ML-r²SCAN gives MnV6CuIr4 (R-3m) a Drude plasma energy ħΩ_p of 3.12 eV.
ML-r2SCAN+rVV10 with HSE06 band edges gives V$_{2}$GaC(0001) (P6$_{3}$/mmc)/Ca$_{2}$Ge(100) (Pnma) (remark: this method failed a lab check) an electron Schottky barrier of 0.13 eV.
ML-r2SCAN with HSE06's shift gives amorphous Y66Sc34 oxide (remark: a learned potential made the glass; this method failed a lab check) a predicted Tauc-plot optical bandgap of 5.32 eV.
ML-r²SCAN predicts that Mn1 Pt3 W2 (Pmmn, #59) has a predicted band gap E$_{g}$ of 0.00 eV.
ML-r2SCAN+rVV10 with HSE06 band edges predicts that K(110) (Im$\bar{3}$m)/AgAlTe$_{2}$(110) (I$\bar{4}$2d) (remark: this method failed a lab check) has an electron Schottky barrier of 0.59 eV.
ML-r2SCAN+U predicts that ordered Ba$_{1.5}$Ca$_{1.5}$Fe$_{2}$O$_{6}$ (R$\bar{3}$c, #167) has a predicted band gap E$_{g}$ of 2.77 eV.
ML-r2SCAN+rVV10 with HSE06 band edges gives Fd-3m HfW2(110) on Ama2 Sr2SnS4(010) (remark: this method failed a lab check) an electron Schottky barrier of 0.94 eV.
ML-r2SCAN+rVV10 predicts that amorphous Ta58Ni28Ba14 oxide (remark: a learned potential made the glass) has an elastic modulus of 83 GPa.
ML-r²SCAN gives the (010) surface of BiCu3S3 (P212121) an ionisation energy of 5.23 eV.
ML-HSE06 predicts that Na9 O18 Rh1 Si6 (I$\bar{4}$, #82) has a predicted band gap E$_{g}$ of 3.67 eV.
an ML model of a learned potential predicts that amorphous SiO$_{2}$–MgO–SrO (43 mol% SiO$_{2}$, 34 mol% MgO, 23 mol% SrO) has a mass density (ρ) of 3.16 g cm⁻³.
ML-HSE06 on a learned potential's paths predicts that oxygen vacancy hopping in Mo1 Ni1 O4 (P2/c, #13) (ion charge: -2, path: the easiest) has an E$_{mig}$ of 1.11 eV.
ML-r²SCAN gives CrRu3 (P-6m2) a mean linear CTE at 300 K of 7.9 ppm/°C.
an ML model of the study of adsorption in HSE06+D4 (starting from r2SCAN's structures) predicts that the (010) surface plane of Mn1 Se3 U1 (Cmcm, #63) has a ΔE$_{ads}$ of H (HSE06-D4) of 0.43 eV.
ML-r2SCAN+rVV10 gives a neutral sulfur vacancy in La1 Pa1 S4 (R$\bar{3}$m, #166) (S-rich limit) a ΔE$_{f}$ of 3.29 eV.
ML-r2SCAN on a learned potential's paths gives Mg$_\text{i}$ diffusion in Mg1 P4 (P2$_{1}$/c, #14) (ion charge: 2, path: the easiest) an E$_{mig}$ of 0.61 eV.
ML-r2SCAN0 gives O5 Pa2 Zr1 (Cmcm, #63) (remark: without LO-TO splitting) a highest Γ-point phonon frequency of 639 cm-1.
ML-HSE06 gives Cs2 F6 K1 Tl1 (Fm$\bar{3}$m, #225) a predicted band gap E$_{g}$ of 5.94 eV.
ML-r2SCANh gives Ag2 Se1 Si1 Te3 Zn1 (Cm, #8) (remark: without LO-TO splitting) a highest Γ-point phonon frequency of 380 cm-1.
ML-PBEsol gives Sr5Ta5O17 (Pnnm) a predicted band gap E$_{g}$ of 0.00 eV.
ML-r2SCAN+U gives F16 Lu2 Mn1 Sr1 Y2 (C2/c, #15) a shear modulus of 37.5 GPa.
ML-HSE06 predicts that Li2 Mo3 Ni2 O12 (C2/c, #15) has a predicted band gap E$_{g}$ of 4.46 eV.
ML-LDA gives the (110) surface plane of La2 N1 (I$\bar{4}$2m, #121) a work function Φ of 2.72 eV.
ML-r²SCAN gives the (110) surface plane of Fe2 N3 Si1 (Cmc2$_{1}$, #36) a work function Φ of 4.69 eV.